# Approximate values from a learned model for possibly hypothetical materials

Al0.875Ga0.125P0.75Sb0.25/Si1−xGex (x = 0.875) heterostructure, strained to Si0.75Ge0.25 (001); ML-HSE06 with spin–orbit coupling (remark: this method failed a lab check); conduction band step from Al0.875Ga0.125P0.75Sb0.25 to Si0.125Ge0.875: 0.32 eV
Mg7Ti8 (P-1, No. 2); ML-DFT-r2SCAN; E_f: 0.07 eV/atom
C14H16CdN2O6S (C2/c, No. 15), (001) face, from the bulk band edges; ML-r2SCAN+rVV10; IP: 6.15 eV
Rh (P63/mmc, No. 194), Mn in dilute solid solution; ML-DFT-r2SCAN; dissolution energy from the elemental solute: -0.85 eV
InxAl1−xP (x = 0.5625)/AlAs1−xPx (x = 0.25) heterostructure, strained to In0.25Al0.75P (001); ML-HSE06 with spin–orbit coupling (remark: this method failed a lab check); conduction band step from In0.5625Al0.4375P to AlAs0.75P0.25: -0.12 eV
Ni(001)/AlN(11−20) (wurtzite structure) interface; ML-r2SCAN+rVV10 with HSE06 band edges; n-type Schottky barrier height: 3.09 eV
melt-quenched amorphous Se67Si25Te8; ML-DFT-HSE06 (remark: a learned potential made the glass); predicted bandgap without tail states: 2.50 eV
Sn3Rh4La2Ge (P1, No. 1); ML-DFT-r2SCAN; ω_p: 3.21 eV